These calculated values have been blurred a little, so none is exact

Task: estimate the approximate HSE06 result for the Sr_{Hf}–V_{O} center in monoclinic HfO2 (P21/c).
Answer: transition level below conduction band (-1/-2) 1.21 eV